1. ZnAg₂Te₁₃O₂₄ (#197): ML-r²SCAN bulk modulus B 43 GPa
2. Ba₂NaZr₂I₃Br₆ (#1): ML-r2SCAN+SOC valence-band spin-splitting constant 0.119 eV Å
3. SrAl₂Ti₂O₈ (#165), at 300 K: ML-r²SCAN phonon thermal conductivity for a grain size of 100 nm 4.1 W/(m K)
4. AlTaO₄ (#13): ML-r2SCAN+SOC spin-splitting strength α in the conduction band 0.000 eV Å
5. C₁₈H₁₅CrNO₃ (#2): ML-r2SCAN+rVV10 predicted ∂E_g/∂(ln V) 0.2 eV
6. Pt3Cu4Au2 (C2/m): ML-r²SCAN v_l 4.0 km/s
7. Ba₄AgGa₃ (#25): ML-r²SCAN ρ 5.1 g/cc
8. InPSe2S2 (P1), at 300 K: ML-r2SCAN+rVV10 median MFP of heat-carrying phonons 51 nm